# Machine-learning estimates for real and hypothetical materials

With ML-r2SCAN+rVV10 with HSE06 band edges, we obtain for a tetragonal MnIr(101) contact on rhombohedral boron subarsenide (01-12) (remark: this method failed a lab check) an n-type Schottky barrier of 1.6 eV.
Calculations on a cubic silver(111) contact on trigonal magnesium iodide (01-11), fit 4 with ML-r2SCAN+rVV10 with HSE06 band edges (remark: this method failed a lab check) yield an n-type Schottky barrier of 1.7 eV.
With ML-r2SCAN+rVV10 with HSE06 band edges, we obtain for a cubic cobalt disilicide (110) contact on trigonal lanthanum oxide (0001) (remark: this method failed a lab check) an n-type Schottky barrier of 2.1 eV.
With ML-r2SCAN+rVV10 with HSE06 band edges, we obtain for a cubic vanadium(110) contact on orthorhombic neodymium scandate (100) (remark: this method failed a lab check; 4f levels left out) an n-type Schottky barrier of 1.4 eV.
With ML-r2SCAN+rVV10 with HSE06 band edges, we obtain for a monoclinic CuAl(001) contact on cubic zinc selenide (110) (remark: this method failed a lab check) an n-type Schottky barrier of 0.9 eV.
With ML-r2SCAN+rVV10 with HSE06 band edges, we obtain for a cubic cobalt monosilicide (100) contact on orthorhombic Sr3GeO(010) (remark: this method failed a lab check) an n-type Schottky barrier of 0.9 eV.
Calculations on a cubic calcium(110) contact on rhombohedral Ca2PI(0001) with ML-r2SCAN+rVV10 with HSE06 band edges (remark: this method failed a lab check) yield an n-type Schottky barrier of 0.5 eV.
Calculations on a tetragonal TiAlN2(001) [rock salt (100)] contact on rhombohedral Ga3PO7(11-20) with ML-r2SCAN+rVV10 with HSE06 band edges (remark: this method failed a lab check) yield an n-type Schottky barrier of 0.9 eV.
Calculations on an orthorhombic scandium monogermanide (010) contact on cubic VFeSb(110) with ML-r2SCAN+rVV10 with HSE06 band edges (remark: this method failed a lab check) yield an n-type Schottky barrier of 0.8 eV.
Calculations on a cubic palladium(111) contact on tetragonal Cu2HgGeS4(110) with ML-r2SCAN+rVV10 with HSE06 band edges (remark: this method failed a lab check) yield an n-type Schottky barrier of 0.4 eV.
Calculations on a hexagonal hafnium(0001) contact on cubic gadolinium oxide (110) with ML-r2SCAN+rVV10 with HSE06 band edges (remark: this method failed a lab check; 4f levels left out) yield an n-type Schottky barrier of 1.0 eV.
With ML-r2SCAN+rVV10 with HSE06 band edges, we obtain for a hexagonal vanadium aluminum carbide (0001) contact on orthorhombic AlGaN2(010) [wurtzite (10-10)] (remark: this method failed a lab check) an n-type Schottky barrier of 1.7 eV.
With ML-r2SCAN+rVV10 with HSE06 band edges, we obtain for a cubic LaPt2(100) contact on tetragonal calcium tungstate (001) (remark: this method failed a lab check) an n-type Schottky barrier of 0.9 eV.
Calculations on a hexagonal samarium(0001) contact on cubic calcium sulfide (100) with ML-r2SCAN+rVV10 with HSE06 band edges (remark: this method failed a lab check; 4f levels left out) yield an n-type Schottky barrier of 0.3 eV.
With ML-r2SCAN+rVV10 with HSE06 band edges, we obtain for an orthorhombic titanium monosilicide (001) contact on hexagonal boron nitride (0001) (remark: this method failed a lab check) an n-type Schottky barrier of 2.2 eV.
Calculations on a cubic LuPd(100) contact on orthorhombic antimony selenide (100) with ML-r2SCAN+rVV10 with HSE06 band edges (remark: this method failed a lab check) yield an n-type Schottky barrier of 0.5 eV.
Calculations on a hexagonal titanium(0001) contact on monoclinic Ba2Bi2O5(100) with ML-r2SCAN+rVV10 with HSE06 band edges (remark: this method failed a lab check) yield an n-type Schottky barrier of 0.7 eV.
With ML-r2SCAN+rVV10 with HSE06 band edges, we obtain for a hexagonal zinc(0001) contact on tetragonal barium peroxide (110), fit 3 (remark: this method failed a lab check) an n-type Schottky barrier of 1.3 eV.
Calculations on an orthorhombic nickel diantimonide (101) contact on cubic lead sulfide (110) with ML-r2SCAN+rVV10 with HSE06 band edges (remark: this method failed a lab check) yield an n-type Schottky barrier of 0.0 eV.
With ML-r2SCAN+rVV10 with HSE06 band edges, we obtain for Pa-3 CoS2(100) on R-3c LaAlO3(01-12) (remark: this method failed a lab check) an n-type Schottky barrier of 3.1 eV.
Calculations on a tetragonal dicobalt boride (101) contact on rhombohedral antimony telluride (0001) with ML-r2SCAN+rVV10 with HSE06 band edges (remark: this method failed a lab check) yield an n-type Schottky barrier of -0.1 eV.
With ML-r2SCAN+rVV10 with HSE06 band edges, we obtain for a cubic titanium nitride (100) contact on tetragonal zirconia(001) (remark: this method failed a lab check) an n-type Schottky barrier of 0.9 eV.
With ML-r2SCAN+rVV10 with HSE06 band edges, we obtain for a tetragonal BaNb7O9(001) contact on trigonal MgO2H2(0001) (remark: this method failed a lab check) an n-type Schottky barrier of 2.2 eV.
With ML-r2SCAN+rVV10 with HSE06 band edges, we obtain for a cubic cobalt aluminide (110) contact on rhombohedral Bi2Te2S(0001) (remark: this method failed a lab check) an n-type Schottky barrier of -0.7 eV.
With ML-r2SCAN+rVV10 with HSE06 band edges, we obtain for C2/m TaAs2(20-1) on Fd-3m La2Hf2O7(110) (remark: this method failed a lab check) an n-type Schottky barrier of 2.6 eV.
With ML-r2SCAN+rVV10 with HSE06 band edges, we obtain for a cubic platinum(100) contact on rhombohedral NaTmS2(10-14) (remark: this method failed a lab check; 4f levels left out) an n-type Schottky barrier of 1.2 eV.
With ML-r2SCAN+rVV10 with HSE06 band edges, we obtain for P6/mmm YSi2(10-11) on Pca21 ZrO2(110), fit 2 (remark: this method failed a lab check) an n-type Schottky barrier of 1.3 eV.
Calculations on a cubic aluminum(110) contact on tetragonal barium peroxide (001) with ML-r2SCAN+rVV10 with HSE06 band edges (remark: this method failed a lab check) yield an n-type Schottky barrier of 2.0 eV.
With ML-r2SCAN+rVV10 with HSE06 band edges, we obtain for a cubic scandium trialuminide (100) contact on cubic gallium arsenide (110) (remark: this method failed a lab check) an n-type Schottky barrier of 0.7 eV.
Calculations on a cubic niobium carbide (100) contact on tetragonal tribarium silicate (001) with ML-r2SCAN+rVV10 with HSE06 band edges (remark: this method failed a lab check) yield an n-type Schottky barrier of 2.9 eV.
Calculations on Fm-3m YP(100) on I222 Ag2BaSnS4(001) with ML-r2SCAN+rVV10 with HSE06 band edges (remark: this method failed a lab check) yield an n-type Schottky barrier of 0.7 eV.
Calculations on a cubic Nb3Te(111) contact on orthorhombic palladium disulfide (001) with ML-r2SCAN+rVV10 with HSE06 band edges (remark: this method failed a lab check) yield an n-type Schottky barrier of 0.4 eV.